These notes report only estimates from a machine-learned model of what the named methods would give, not calculations or measurements. Some random noise has been added.

Turning to an interface between Ir and Ge(001) containing Te on the Ge sublattice (remark: an idealized interface), the ML-predicted r2SCAN interface segregation energy (lowest-energy interface site minus semiconductor bulk site) amounts to -1.71 eV.
System: the Fe_i defect at the interface of RhBi (relaxed from COD 9008914) on Si(001) (remark: an idealized interface); functional: ML-predicted r2SCAN; interfacial segregation energy: -2.0 eV.
Our ML-predicted r2SCAN estimate of the minimum segregation energy (interface minus semiconductor interior, at the most favourable site) for an interface between AuZn and Si(110) containing one C atom in place of a host Si atom (remark: an idealized interface) is -0.6 eV.
Next is the N-on-Si substitution placed at the amorphous Al0.9Mg0.1O1.45-on-SiGe(001) interface (remark: an idealized interface; a learned potential made the glass), where ML-predicted r2SCAN puts the segregation energy (dopant energy at the best interface site minus that inside the semiconductor) at -1.54 eV.
The ML-predicted r2SCAN prediction for the dopant segregation energy (positive if the dopant prefers the semiconductor interior to every interface site) of a single Cl interstitial at the plane of contact between Hf5Ge3 and SiGe(110) (remark: an idealized interface) is -2.7 eV.
[ML-predicted r2SCAN] The segregation energy (energy change on moving the dopant from inside the semiconductor to its most stable interface site) for interstitial Pt at the buried interface of MgGa2-covered Si(111) (remark: an idealized interface) is -2.42 eV.
According to ML-predicted r2SCAN, the segregation energy (dopant energy at the best interface site minus that inside the semiconductor) for an interstitial Ag atom at the Ge(111) face beneath a layer of In (remark: an idealized interface) equals about -1.9 eV.
If ML-predicted r2SCAN is used for P occupying one Si site at the junction of ScRh3 and Si(110) (remark: an idealized interface), the resulting segregation energy (energy change on moving the dopant from inside the semiconductor to its most stable interface site) is about -1.2 eV.
Turning to the Se-on-Si substitution at the SiGe(001) face beneath a layer of Ni3Ge (remark: an idealized interface), the ML-predicted r2SCAN dopant segregation energy amounts to about -1.8 eV.
Modelling an interstitial Co atom at the Ge(001) face beneath a layer of Ta5Si3 (relaxed from COD 1528331) (remark: an idealized interface) with ML-predicted r2SCAN, one finds that the interfacial dopant segregation energy is about -2.4 eV.
The best-site segregation energy (interface minus semiconductor interior) that ML-predicted r2SCAN assigns to the Sn_Si substitutional defect at the interface between Pt3Sn and Si(001) (remark: an idealized interface) is about -0.5 eV.
The entry for the Pb/Si(111) heterointerface hosting a single Sn atom replacing Si (remark: an idealized interface) records the ML-predicted r2SCAN interfacial segregation energy as about -0.3 eV.
For an extra Na atom between lattice sites located at the Si(110)/TiAl boundary (remark: an idealized interface), the energy of segregation (dopant at the optimal interface site minus dopant in the semiconductor) expected from ML-predicted r2SCAN is about -2.1 eV.
Result for the amorphous Al0.7Ca0.3O1.35/SiGe3(001) heterointerface hosting a single Mg atom replacing Si (remark: an idealized interface; a learned potential made the glass), ML-predicted r2SCAN level, bulk-to-interface segregation energy: -2.73 eV.
The ML-predicted r2SCAN prediction for the best-site segregation energy of a single Pd interstitial located at the Si(110)/Er3Si5 boundary (remark: an idealized interface) is about -2.48 eV.
